Machine-learning estimates, not calculations

estimated r2SCAN gives the +2 state of Co in interstitial configuration in MgO (rock-salt) an energy barrier for diffusion (excluding formation) of 0.53 eV.
surrogate r2SCAN gives Pd_Ti–V_Ti pair in TiC [Fm-3m] (rock-salt) a migration barrier of 4.07 eV.
surrogate HSE06 predicts that Si on the C site paired with a Co_i interstitial in diamond has a binding energy (positive if they attract) (Si_C(0) + Co_i(0) → Si_C–Co_i(0)) of 0.13 eV.
ML-predicted HSE06 gives an aluminum atom occupying a gallium site next to an extra, interstitial hydrogen atom in zinc-blende GaSb (remark: shallow levels aren't counted) an energy of the +1/-1 transition above the valence band top of 0.44 eV.
ML-estimated HSE06 gives Ca on Zr's site next to Te on O's site in monoclinic ZrO2 [P21/c] a binding energy of the -2 complex of 0.53 eV.
ML-HSE06 gives one O atom in an interstitial position as a nearest neighbour of the Sn-on-Al substitution in w-AlN a defect-pair binding energy for Sn_Al(+1) + O_i(-2) → Sn_Al–O_i(-1) of 1.43 eV.
estimated HSE06 predicts that a nearest-neighbor pair of S in place of one N atom and In in place of one B atom in cubic BN has a binding energy of the pair in charge state -1 of -0.13 eV.
ML-HSE06 predicts that the first-neighbour pair formed by the Nb_Ga substitutional defect and C at an interstitial site in zinc-blende GaP (remark: shallow levels aren't counted) has a transition level above valence band (+1/0) of 0.76 eV.